amorphous Pr2Si2O7 on monolayer MoS2 was studied in ML-r2SCAN with hybrid band edges (remark: a learned potential made the glass; this method failed a lab check; 4f levels left out), where its conduction-band offset ΔE_c (Pr2Si2O7 relative to MoS2) equals 3.27 eV.